Task: estimate the ML-DD-RSH-CAM result for a Zr-on-Ba antisite (Zr_Ba) in Ba6ZrO8 (space group Fm-3m) (remark: further charges may be stable).
Answer: transition level above valence band (+1/0) 5.2 eV

Task: estimate the ML-r2SCAN with HSE06 band edges result for Sr at the Ag position (Sr_Ag) in BaAgTaSe4 (space group P21/m) (remark: further charges may be stable).
Answer: transition level above valence band (+1/0) 2.0 eV